Estimates, from a fitted model

Table. ML-estimated room-temperature thermal conductivity [W/(cm K)].
zinc molybdenum oxide (ZnMo6O13) | 0.055
KCd2F5 | 0.018
RbBaF3 | 0.019
rubidium barium silver telluride (RbBa3Ag5Te6) | 0.0040
zirconium samarium sulfide (Zr2Sm2S7) | 0.011
rubidium cobalt selenide (RbCoSe2) | 0.020
CuAl0.8Sb0.2Se2 | 0.016
Mo0.43Ta0.57Se2 | 0.046
zinc beryllium selenide (Zn0.75Be0.25Se) | 0.057
Zn0.96Ge0.04SiN2 | 0.15
sodium gallium sulfide (NaGaS2) | 0.035
lithium tin zinc phosphide (LiSnZn2P3) | 0.028
thallium holmium zinc selenide (TlHoZnSe3) | 0.0080
BiAsSe4 | 0.0075
K2Hg3(SiSe4)2 | 0.0044
cerium zirconium phosphide (CeZr4P12) | 0.039
Rb3Tb10Br21N4 | 0.0065
Ba3TbCl5F4 | 0.012
Yb-Cd-Bi compound YbCd2Bi2 (P-3m1, no. 164) | 0.015
RbCeMnTe2S2 | 0.009
barium aluminum tin sulfide (BaAl2SnS6) | 0.009
MnPY3 | 0.022
Ho3SbO7 | 0.017
Ba3Be7GeAs8 | 0.031